Compound; Symmetry; Case; Theory; Result
NaHO; I4/mmm, No. 139; at 300 K; ML-r2SCAN; κ_lat without phonon-isotope scattering 5 W m⁻¹ K⁻¹
RbSbTe2; I4/mcm, No. 140; at 300 K; ML-r2SCAN+rVV10; κ_lat without phonon-isotope scattering 0.8 W m⁻¹ K⁻¹
ZrMnGaCu4HgS8; P-1, No. 2; -; ML-r2SCAN+rVV10; directionally averaged lattice thermal conductivity κ_l at 300 K for a monoisotopic composition (Peierls–Boltzmann equation, r2SCAN) 0.9 W m⁻¹ K⁻¹
NaZn4AsP2; R-3m, No. 166; -; ML-r2SCAN; directionally averaged lattice thermal conductivity κ_l at 300 K for a monoisotopic composition (Peierls–Boltzmann equation, r2SCAN) 1.6 W m⁻¹ K⁻¹
LiAl2AsTe2; I-4m2; temperature: 300; ML-r2SCAN; directionally averaged lattice thermal conductivity κ_l at 300 K for a monoisotopic composition (Peierls–Boltzmann equation, r2SCAN) 17 W m⁻¹ K⁻¹
PbTe8Se7O32; P1, No. 1; at 300 K; ML-r2SCAN; κ_lat without phonon-isotope scattering 1.0 W m⁻¹ K⁻¹
LaB2O4Cl; P-1, No. 2; at 300 K; ML-r2SCAN; κ_lat without phonon-isotope scattering 4 W m⁻¹ K⁻¹
CaZnO2; Cmmm; at 300 K; ML-r2SCAN; κ_lat without phonon-isotope scattering 7 W m⁻¹ K⁻¹
Li2Tm2SiGeO8; P2/c, No. 13; at 300 K; ML-r2SCAN; κ_lat without phonon-isotope scattering 4 W m⁻¹ K⁻¹
AgZn2InS4; I-42m, No. 121; -; ML-r2SCAN+rVV10; directionally averaged lattice thermal conductivity κ_l at 300 K for a monoisotopic composition (Peierls–Boltzmann equation, r2SCAN) 4 W m⁻¹ K⁻¹
Cd6SiO8; Pnma, No. 62; -; ML-r2SCAN; directionally averaged lattice thermal conductivity κ_l at 300 K for a monoisotopic composition (Peierls–Boltzmann equation, r2SCAN) 2.2 W m⁻¹ K⁻¹
K3Zr3TaGa4O16; P321; temperature: 300; ML-r2SCAN; directionally averaged lattice thermal conductivity κ_l at 300 K for a monoisotopic composition (Peierls–Boltzmann equation, r2SCAN) 2.1 W m⁻¹ K⁻¹
Ga5Fe5Se3S3F6; Pmm2, No. 25; at 300 K; ML-r2SCAN; κ_lat without phonon-isotope scattering 2.6 W m⁻¹ K⁻¹
Rb2BaP2O6; C2; at 300 K; ML-r2SCAN; κ_lat without phonon-isotope scattering 0.8 W m⁻¹ K⁻¹
Th2Si2Se2S3O3; C2, No. 5; at 300 K; ML-r2SCAN+rVV10; κ_lat without phonon-isotope scattering 3.1 W m⁻¹ K⁻¹
Sm2Mn2O7; Fd-3m; at 300 K; ML-r2SCAN+U; κ_lat without phonon-isotope scattering 5 W m⁻¹ K⁻¹
K3Na2AgSbP17; P1, No. 1; -; ML-r2SCAN; directionally averaged lattice thermal conductivity κ_l at 300 K for a monoisotopic composition (Peierls–Boltzmann equation, r2SCAN) 0.32 W m⁻¹ K⁻¹
Be2Ge2As3P; Pnn2; at 300 K; ML-r2SCAN; κ_lat without phonon-isotope scattering 52 W m⁻¹ K⁻¹
KNaCaSiS4; I212121, No. 24; -; ML-r2SCAN; directionally averaged lattice thermal conductivity κ_l at 300 K for a monoisotopic composition (Peierls–Boltzmann equation, r2SCAN) 1.4 W m⁻¹ K⁻¹
MgS2O7; P3; at 300 K; ML-r2SCAN; κ_lat without phonon-isotope scattering 1.9 W m⁻¹ K⁻¹
UGeO4; P41212; at 300 K; ML-r2SCAN; κ_lat without phonon-isotope scattering 6 W m⁻¹ K⁻¹
Pt3TiO8; P63/m; temperature: 300; ML-r2SCAN; directionally averaged lattice thermal conductivity κ_l at 300 K for a monoisotopic composition (Peierls–Boltzmann equation, r2SCAN) 27 W m⁻¹ K⁻¹
GaCrF6; R-3, No. 148; at 300 K; ML-r2SCAN+U; κ_lat without phonon-isotope scattering 13 W m⁻¹ K⁻¹
CsSmP4O12; C2/c, No. 15; at 300 K; ML-r2SCAN; κ_lat without phonon-isotope scattering 1.3 W m⁻¹ K⁻¹